Estimated by a model fitted to DFT

Calculations on I4/mmm Pt2Si(112) on R-3 CaSnO3(01-12) with estimated r²SCAN+rVV10 (remark: this method failed a lab check: work of separation) yield an ideal work of separation (W<sub>sep</sub>) of 1.7 J/m2.
With estimated r²SCAN+rVV10, we obtain for the hexagonal Mg (0001)/rhombohedral MgB<sub>9</sub>N (0001) interface (remark: this method failed a lab check: work of separation) an ideal work of separation (W<sub>sep</sub>) of 1.38 J/m2.
With estimated r²SCAN+rVV10, we obtain for the tetragonal BaSrTi<sub>2</sub>O<sub>6</sub> (110) [perovskite (100)]/tetragonal SrWO<sub>4</sub> (001) interface an ideal work of separation (W<sub>sep</sub>) of 1.21 J/m2.
Calculations on the MAX-phase Ti<sub>2</sub>AlN (0001)/C15 YPt<sub>2</sub> (111) interface with estimated r²SCAN+rVV10 yield an ideal work of separation (W<sub>sep</sub>) of 4.77 J/m2.
Calculations on R-3m Y2C(10-14) on R-3m NaN3(01-12) with estimated r²SCAN+rVV10 (remark: this method failed a lab check: work of separation) yield an ideal work of separation (W<sub>sep</sub>) of 0.88 J/m2.
With estimated r²SCAN+rVV10, we obtain for the orthorhombic Mo<sub>2</sub>C (010)/tetragonal CuInSe<sub>2</sub> (101) interface (remark: this method failed a lab check: work of separation) an ideal work of separation (W<sub>sep</sub>) of 2.38 J/m2.
Calculations on P63/mmc MnBi(10-10) on P63cm YInO3(10-10) with estimated r²SCAN+rVV10 (remark: this method failed a lab check: work of separation) yield an ideal work of separation (W<sub>sep</sub>) of 0.86 J/m2.
With estimated r²SCAN+rVV10, we obtain for the trigonal Ta<sub>2</sub>C (01-11)/rhombohedral LiRhO<sub>2</sub> (10-14) interface (remark: this method failed a lab check: work of separation) an ideal work of separation (W<sub>sep</sub>) of 4.22 J/m2.
With estimated r²SCAN+rVV10, we obtain for the orthorhombic CaZrO<sub>3</sub> (001)/monoclinic LaTaO<sub>4</sub> (001) interface an ideal work of separation (W<sub>sep</sub>) of 1.45 J/m2.
Calculations on the hexagonal Ti (10-11)/B<sub>27</sub>-TiB (101) interface with estimated r²SCAN+rVV10 yield an ideal work of separation (W<sub>sep</sub>) of 5.5 J/m2.
Calculations on K(110) on HfGeO4(112) (scheelite structure) with estimated r²SCAN+rVV10 (remark: this method failed a lab check: a work of adhesion's change between two substrates) yield a separation work of 1.37 J/m2.
With estimated r²SCAN+rVV10, we obtain for the anti-ThCr2Si2-type La<sub>2</sub>BiO<sub>2</sub> (101)/monoclinic As<sub>2</sub>Te<sub>3</sub> (001) interface (remark: this method failed a lab check: work of separation) an ideal work of separation (W<sub>sep</sub>) of 1.18 J/m2.